Task: estimate the ML-r2SCAN meta-GGA result for the (110) surface of Ra2Zr2Hf3O12 [P213, #198].
Answer: ionization potential (IP) 6.04 eV